ML-r2SCAN with hybrid band edges gives GaN with an a-Sc0.8Hf0.2O1.37N0.15 overlayer (remark: a learned potential made the glass; this method failed a lab check) an electron barrier height of 1.52 eV. ML-r2SCAN with hybrid band edges predicts that GaN with an a-B2O3 overlayer (remark: a learned potential made the glass; this method failed a lab check) has an electron barrier height of 4.70 eV. ML-r2SCAN with hybrid band edges predicts that WS2 monolayer with an a-Ti0.9B0.1O1.19N0.51 overlayer (remark: a learned potential made the glass; this method failed a lab check) has an electron barrier height of -0.02 eV. ML-r2SCAN with hybrid band edges predicts that amorphous Ge0.7Zr0.3O2 on 4H-SiC (remark: a learned potential made the glass; this method failed a lab check) has an electron barrier height of 0.41 eV.